Neural-network predictions for possibly hypothetical materials (not first-principles results):

Calculations on the (0001) face of K4Na2AsP (P-6m2, no. 187) (from the bulk band edges) with ML-r2SCAN+rVV10 yield an IP of 1.94 eV.
Calculations on the (100) surface of K3Sr2NbN4 (C2/c) (from the bulk band edges) with ML-hybrid DFT (HSE06) yield an IP of 2.15 eV.
With ML-DFT (r2SCAN), we obtain for the (10-10) surface of Ba6PtRu2O12I2 (P-3m1) (from the bulk band edges) an IP of 3.73 eV.
Calculations on the (110) face of Sr3BN3 (P4/mmm, no. 123) (from the bulk band edges) with ML-hybrid DFT (HSE06) yield an IP of 2.51 eV.
Calculations on the (112) face of Al2TeSe2 (I4_1md, no. 109) (from the bulk band edges) with ML-hybrid DFT (HSE06) yield an IP of 6.10 eV.
With ML-hybrid DFT (HSE06), we obtain for the (0001) face of Zn2Fe(PO4)2 (P-3, no. 147) (from the bulk band edges) an IP of 6.21 eV.
With ML-DFT (r2SCAN), we obtain for the (010) face of Cu2BeSiSe4 (Pmn2_1, no. 31) (from the bulk band edges) an IP of 4.79 eV.
Calculations on the (102) face of Ag2BiAlS4 (Pmn2_1, no. 31) (from the bulk band edges) with ML-r2SCAN+rVV10 yield an IP of 5.71 eV.
Calculations on the (110) face of Rb2UB2O7 (C2/c, no. 15) (from the bulk band edges) with ML-DFT (r2SCAN) yield an IP of 5.75 eV.
With ML-hybrid DFT (HSE06), we obtain for the (0001) face of B2P2O7F2 (P3, no. 143) (from the bulk band edges) an IP of 10.30 eV.
Calculations on the (010) face of clinopyroxene CaFeGe2O6 (from the bulk band edges) with ML-r2SCAN+U yield an IP of 5.12 eV.
With ML-DFT (r2SCAN), we obtain for the (110) face of Ge10Si3O26 (P4_2/mnm, no. 136) (from the bulk band edges) an IP of 8.55 eV.
Calculations on the (001) face of Zn4As2Se (C2, no. 5) (from the bulk band edges) with ML-DFT (r2SCAN) yield an IP of 4.80 eV.
With ML-hybrid DFT (HSE06), we obtain for the (100) face of Sr2SiO4 (Pna2_1, no. 33) (from the bulk band edges) an IP of 6.16 eV.
Calculations on the (001) face of KVBr3 (P-1, no. 2) (from the bulk band edges) with ML-r2SCAN+U+rVV10 yield an IP of 5.01 eV.
With ML-hybrid DFT (HSE06), we obtain for the (110) face of Y2PdO4 (P4/ncc, no. 130) (from the bulk band edges) an IP of 4.66 eV.
Calculations on the (11-20) face of AgPO3 (R3c, no. 161) (from the bulk band edges) with ML-DFT (r2SCAN) yield an IP of 7.19 eV.
With ML-r2SCAN+rVV10, we obtain for the (10-1) face of C12H10Cl3Br2Sb (P-1, no. 2) (from the bulk band edges) an IP of 6.01 eV.
With ML-hybrid DFT (HSE06), we obtain for the (001) face of Ni4GeO6 (Pmma, no. 51) (from the bulk band edges) an IP of 6.78 eV.
Calculations on the (01-1) face of CuSb6O8(SO4)2 (P-1, no. 2) (from the bulk band edges) with ML-r2SCAN+rVV10 yield an IP of 6.83 eV.
With ML-DFT (r2SCAN), we obtain for the (110) face of SrC2O5 (C2/c, no. 15) (from the bulk band edges) an IP of 7.25 eV.
With ML-DFT (r2SCAN), we obtain for the (110) surface of Sr2ZnSi2O7 (C2/c) (from the bulk band edges) an IP of 6.99 eV.
Calculations on the (110) face of Ba3MoN4 (C2/c, no. 15) (from the bulk band edges) with ML-hybrid DFT (HSE06) yield an IP of 3.32 eV.
Calculations on the (010) face of Ba2FeTaO6 (P2_1/c, no. 14) (from the bulk band edges) with ML-hybrid DFT (HSE06) yield an IP of 7.04 eV.